README: all listed values are machine-learned estimates of what the stated method would give and should not be cited as calculations or measurements. Some random noise has been added.

At the estimated HSE06 level, the binding energy (drop in energy from two distant neutral defects to one neutral pair) for a defect pair in cuprite Cu2O with C at a site normally held by O next to a single Cl atom replacing O is about 2.40 eV.
Going by estimated HSE06, the neutral-state binding energy for one Zn atom in an interstitial position and interstitial Cr in adjacent positions in the Hf0.5Zr0.5O2 in hafnia's polar orthorhombic form, with Hf and Zr in alternate (001) planes lattice should be 0.63 eV.
The predicted binding energy (energy released when two neutral defects form a neutral pair) for one C atom in place of a host O atom immediately neighbouring the N-on-O substitution in In2O3, using estimated HSE06, is about 2.94 eV.
The table lists the estimated HSE06 neutral-pair binding energy for the 1NN complex of substitutional Te on the P site with the Mo interstitial in GaP as 0.1 eV.
This section concerns the Au-on-Hf substitution and the Sc-on-Hf substitution side by side in Hf0.5Zr0.5O2 in hafnia's polar orthorhombic form, with Hf and Zr in alternate (001) planes, whose pair binding energy (energy of the isolated neutral defects minus that of the neutral pair) in estimated HSE06 is about 0.44 eV.
For a complex of Te occupying one O site and the Ti_i defect at nearest-neighbour separation in Al2O3 (C2/m), we find the estimated HSE06 neutral binding energy (referenced to the two isolated neutral defects, positive if pairing is favoured) to be -0.15 eV.
In estimated HSE06, the binding energy (energy released when two neutral defects form a neutral pair) associated with a defect pair in diamond with N substituting for C next to the Au_i defect is 4.7 eV.
